Within ML-DFT (r2SCAN), the a-Al$_{2}$O$_{3}$–CaZr interface, with 7 O/nm² at the interface (remark: a learned potential made the glass) is found to have an unrelaxed work of separation of 2.48 J/m^2. Within ML-DFT (r2SCAN), the a-Al$_{2}$O$_{3}$–crystalline WZrC$_{2}$ interface (remark: a learned potential made the glass) is found to have an unrelaxed work of separation of 1.44 J/m^2. the a-SiO$_{2}$–Ni$_{3}$W interface was studied in ML-DFT (r2SCAN) (remark: a learned potential made the glass), where its unrelaxed work of separation equals 0.68 J/m^2. the a-HfO$_{2}$–crystalline Ti$_{3}$Sr interface was studied in ML-DFT (r2SCAN) (remark: a learned potential made the glass), where its unrelaxed work of separation equals 3.66 J/m^2. W3Al on amorphous HfO2 was studied in ML-DFT (r2SCAN) (remark: a learned potential made the glass), where its unrelaxed work of separation equals 2.55 J/m^2. Within ML-DFT (r2SCAN), the a-HfSiO$_{4}$–crystalline Mo$_{3}$NbN$_{4}$ interface (remark: a learned potential made the glass) is found to have an unrelaxed work of separation of 1.22 J/m^2. Within ML-DFT (r2SCAN), the a-Al$_{2}$O$_{3}$–largely disordered Ti$_{3}$Sc interface, with 4.5 O/nm² at the interface (remark: a learned potential made the glass) is found to have an unrelaxed work of separation of 3.51 J/m^2. the a-ZrO$_{2}$–crystalline Sc$_{3}$Al interface, with 2 O/nm² at the interface was studied in ML-DFT (r2SCAN) (remark: a learned potential made the glass), where its unrelaxed work of separation equals 4.81 J/m^2.